Estimates for ideal, clean interfaces

| Crystal | Functional | Remark | W_sep [J m-2] |
|---|---|---|---|
| P6/mmm YSi2(10-10) on P212121 Ag2GeO3(010) | ML-estimated r2SCAN+rVV10 | this method failed a lab check: work of separation | 2.02 |
| Gd₃BiO₃(201̄) with a Sr₂NI(0001) overlayer | ML-estimated r2SCAN+rVV10 | - | 0.95 |
| P63/mmc Er(0001) on Pnma HfSi(110) | ML-estimated r2SCAN+rVV10 | - | 2.76 |
| BaF₂(111) with a Sc₃InN(100) overlayer | ML-estimated r2SCAN+rVV10 | this method failed a lab check: work of separation | 0.91 |
| CuInTe₂(110) with a β-W(110) overlayer | ML-estimated r2SCAN+rVV10 | this method failed a lab check: work of separation | 2.43 |
| TiCoSb(100) with a monoclinic Ga₂O₃(100) overlayer | ML-estimated r2SCAN+rVV10 | - | 0.97 |
| BaMg₂P₂(0001) with a HfTe₂(0001) overlayer | ML-estimated r2SCAN+rVV10 | this method failed a lab check: work of separation | 0.47 |
| SrGa₄(103) with a Fe₃Al₂Si₄(001) overlayer | ML-estimated r2SCAN+rVV10 | - | 2.09 |